# Estimates from a network trained on simulations for known or invented materials (not calculations)

crystal	theory	remark	threshold shift [V]
amorphous SiO2/HfO2 gate stack with 75% P–25% Sc oxide dipole layer	ML-r²SCAN	a learned potential made the glass; this method failed a lab check; the HfO2 is largely crystalline	-0.39
amorphous SiO2/HfO2 gate stack with 75% Ge–25% Ba oxide dipole layer	ML-r²SCAN	a learned potential made the glass; this method failed a lab check; the HfO2 is largely crystalline	-0.52
amorphous SiO2/HfO2 gate stack with 75% Yb–25% Ag oxide dipole layer	ML-r²SCAN	a learned potential made the glass; this method failed a lab check; the HfO2 is largely crystalline	-0.59
amorphous SiO2/HfO2 gate stack with 75% Ca–25% Tl oxide dipole layer	ML-r²SCAN	a learned potential made the glass; this method failed a lab check; the HfO2 is largely crystalline	-0.97
amorphous SiO2/HfO2 gate stack with 75% Tb–25% Ti oxide dipole layer	ML-r²SCAN	a learned potential made the glass; this method failed a lab check; the HfO2 is largely crystalline	-0.30
amorphous SiO2/HfO2 with an oxide layer of 75% Al and 25% Ti	ML-r²SCAN	a learned potential made the glass; this method failed a lab check; the HfO2 is largely crystalline	0.17
amorphous SiO2/HfO2 gate stack with 50% Mg–50% Tm oxide dipole layer	ML-r²SCAN	a learned potential made the glass; this method failed a lab check; the HfO2 is largely crystalline	-0.29
amorphous SiO2/HfO2 with an oxide layer of 50% Ge and 50% Sr	ML-r²SCAN	a learned potential made the glass; this method failed a lab check; the HfO2 is largely crystalline	-0.63
amorphous SiO2/HfO2 gate stack with 75% W–25% Ba oxide dipole layer	ML-r²SCAN	a learned potential made the glass; this method failed a lab check; the HfO2 is largely crystalline	-0.63
amorphous SiO2/HfO2 gate stack with 75% Ag–25% V oxide dipole layer	ML-r²SCAN	a learned potential made the glass; this method failed a lab check; the HfO2 is largely crystalline	-0.84
amorphous SiO2/HfO2 with an oxide layer of 50% Ga and 50% Ba	ML-r²SCAN	a learned potential made the glass; this method failed a lab check; the HfO2 is largely crystalline	-0.75
amorphous SiO2/HfO2 with an oxide layer of 50% Ho and 50% Sc	ML-r²SCAN	a learned potential made the glass; this method failed a lab check; the HfO2 is largely crystalline	-0.25
amorphous SiO2/HfO2 gate stack with 75% Mo–25% W oxide dipole layer	ML-r²SCAN	a learned potential made the glass; this method failed a lab check; the HfO2 is largely crystalline	-0.22
amorphous SiO2/HfO2 gate stack with 50% P–50% Sc oxide dipole layer	ML-r²SCAN	a learned potential made the glass; this method failed a lab check; the HfO2 is largely crystalline	-0.28
amorphous SiO2/HfO2 with an oxide layer of 75% Be and 25% Li	ML-r²SCAN	a learned potential made the glass; this method failed a lab check; the HfO2 is largely crystalline	-0.23
amorphous SiO2/HfO2 gate stack with 75% Sn–25% V oxide dipole layer	ML-r²SCAN	a learned potential made the glass; this method failed a lab check; the HfO2 is largely crystalline	-0.08
amorphous SiO2/HfO2 gate stack with 75% Sc–25% B oxide dipole layer	ML-r²SCAN	a learned potential made the glass; this method failed a lab check; the HfO2 is largely crystalline	-0.13
a-SiO2/(Ba,Ra)Ox/a-HfO2 (interlayer with Ba:Ra = 50:50 and 3.6×10¹⁴ cations cm⁻²)	ML-r²SCAN	a learned potential made the glass; this method failed a lab check; the HfO2 is largely crystalline	-1.27
amorphous SiO2/HfO2 with an oxide layer of 75% Gd and 25% Ga	ML-r²SCAN	a learned potential made the glass; this method failed a lab check; the HfO2 is largely crystalline	-0.35
amorphous SiO2/HfO2 gate stack with 75% Sm–25% Nb oxide dipole layer	ML-r²SCAN	a learned potential made the glass; this method failed a lab check; the HfO2 is largely crystalline	-0.36
SiO2/HfO2 (amorphous, dipole layer: Pb oxide)	ML-r²SCAN	a learned potential made the glass; this method failed a lab check; the HfO2 is largely crystalline	-0.91
amorphous SiO2/HfO2 gate stack with 75% Gd–25% Mg oxide dipole layer	ML-r²SCAN	a learned potential made the glass; this method failed a lab check; the HfO2 is largely crystalline	-0.44
amorphous SiO2/HfO2 gate stack with 75% Rb–25% Sm oxide dipole layer	ML-r²SCAN	a learned potential made the glass; this method failed a lab check; the HfO2 is largely crystalline	-1.75
amorphous SiO2/HfO2 gate stack with 75% Ta–25% U oxide dipole layer	ML-r²SCAN	a learned potential made the glass; this method failed a lab check; the HfO2 is largely crystalline	-0.27
amorphous SiO2/HfO2 gate stack with 75% Nd–25% Rb oxide dipole layer	ML-r²SCAN	a learned potential made the glass; this method failed a lab check; the HfO2 is largely crystalline	-0.96
amorphous SiO2/HfO2 with an oxide layer of 75% Dy and 25% Sr	ML-r²SCAN	a learned potential made the glass; this method failed a lab check; the HfO2 is largely crystalline	-0.62
amorphous SiO2/HfO2 with an oxide layer of 75% Rb and 25% Ta	ML-r²SCAN	a learned potential made the glass; this method failed a lab check; the HfO2 is largely crystalline	-1.59
amorphous SiO2/HfO2 gate stack with 75% Tb–25% Pr oxide dipole layer	ML-r²SCAN	a learned potential made the glass; this method failed a lab check; the HfO2 is largely crystalline	-0.47
amorphous SiO2/HfO2 gate stack with 50% Mg–50% W oxide dipole layer	ML-r²SCAN	a learned potential made the glass; this method failed a lab check; the HfO2 is largely crystalline	-0.20
amorphous SiO2/HfO2 with an oxide layer of 50% Lu and 50% Tl	ML-r²SCAN	a learned potential made the glass; this method failed a lab check; the HfO2 is largely crystalline	-0.74
amorphous SiO2/HfO2 gate stack with 75% Be–25% La oxide dipole layer	ML-r²SCAN	a learned potential made the glass; this method failed a lab check; the HfO2 is largely crystalline	-0.17
amorphous SiO2/HfO2 gate stack with 50% Mg–50% Zr oxide dipole layer	ML-r²SCAN	a learned potential made the glass; this method failed a lab check; the HfO2 is largely crystalline	-0.19